Surrogate-model predictions for known or invented materials (not simulated directly):

Calculations on tetragonal CuHf5Ru4 (#123) with ML-r2SCAN yield an intensity reflection coefficient at 450 nm of 44.1 %.
With ML-r2SCAN, we obtain for trigonal AgFe3 (#152) an intensity reflection coefficient at 450 nm of 52.7 %.
Calculations on tetragonal Ir2Ru2Sr (#139) with ML-r2SCAN yield an intensity reflection coefficient at 450 nm of 57.2 %.
With ML-r2SCAN, we obtain for Sc2In (P63/mmc) an intensity reflection coefficient at 450 nm of 41.9 %.